All values below are estimates from a machine-learned model of what the named method would give, not calculations or measurements. Some random noise has been added.

This section concerns a substitutional As atom in the interfacial region of TiGe2 (C54)/Si(111) (remark: an idealized interface), whose segregation energy (minimum dopant energy over interface sites minus its energy within the semiconductor) in ML-predicted r2SCAN is about -0.56 eV.
We report the ML-predicted HSE06 complex binding energy for neutral defects (isolated defects minus complex) for a Mn–Ni defect pair (Mn(i)–Ni(Ge)) in diamond-cubic Ge (Fd-3m) as about 2.1 eV.
For a native O interstitial next to a substitutional As impurity at the O site in rutile TiO2, the binding energy (neutral defects, > 0 is attractive) at the ML-predicted HSE06 level of theory is 3.0 eV.
Next is one Mn atom in an interstitial position held at a vacancy whose nearest neighbours include four Mg in diamond-cubic Ge, where ML-predicted HSE06 puts the capture energy (drop in energy on adding one neutral interstitial to the neutral cluster) at 2.64 eV.
Note on Ir(001) in contact with baddeleyite-type ZrO2(-111) across an interface containing 4.5 atoms/nm² of Al (remark: not checked against measurements): work of separation (relaxed separated slabs minus the joined interface, per unit area, with the impurity on its preferred side) with ML-predicted r2SCAN is 1.20 J/m^2.
This section concerns a defect pair of a missing Ge atom and a Mo atom occupying a Ge lattice site in quartz-type GeO2, whose pair binding energy (neutral defects, positive = bound) in ML-predicted HSE06 is 4.0 eV.
Here the relaxed work of adhesion for the Sc(0001)/TaN-terminated ε-TaN-type TaN(0001) interface with Cl at an areal density of 12.9 nm^-2 (remark: this method has passed no lab check, and failed one on pairs that react) is given by ML-predicted r2SCAN+rVV10 as 0.62 J/m^2.
Density functional theory with ML-predicted HSE06 puts the binding energy (positive if they attract) (between neutral defects) for As on the Ti site neighboring an interstitial vanadium atom in antiferrodistortive strontium titanium trioxide at 1.71 eV.
In the ML-predicted HSE06 description of Nb on Al's site next to interstitial Ni in α-Al2O3 (R-3c), the E_bind for neutral pair from neutral constituents (positive means attraction) is about 1.59 eV.
Modelling a Ru substitutional paired with a Cd substitutional in diamond (C) with ML-predicted HSE06, one finds that the binding energy (positive if they attract) (between neutral defects) is -0.5 eV.
In this work, the pair binding energy (neutral charge states, negative if unbound) for the nearest-neighbour pair of the Si-on-Mo substitution and Ta substituting for Mo in 1L MoS2 at the ML-predicted HSE06 level is 0.58 eV.
ML-predicted r2SCAN | the Pt3Sn/Ge(001) interface with an interstitial Ni atom (remark: an idealized interface) | bulk-to-interface segregation energy | -0.9 eV
Entry for Zn on Cd's site next to interstitial B in zinc-blende CdTe (F-43m): ML-predicted HSE06 binding energy of the complex for neutral pair from neutral constituents (isolated defects minus complex) = 1.16 eV.
When a single S interstitial where PtSn2 meets Si(001) (remark: an idealized interface) is treated with ML-predicted r2SCAN, the dopant segregation energy (positive if the dopant prefers the semiconductor interior to every interface site) is -1.61 eV.
Q: What is the ML-predicted HSE06 binding energy of the complex (neutral defects, isolated defects minus complex) for a missing indium atom next to cadmium on the indium site in CuAu-I ordered InGaAs$_{2}$ (P$\bar{4}$m2, modeled as an ordered alloy)? A: about 0.2 eV.
As for the Fe_{i}-Re_{Si} complex in zinc-blende Si0.5Ge0.5 (an ordered alloy), the binding energy (positive if they attract) (between neutral defects) with ML-predicted HSE06 comes out at about 2.16 eV.
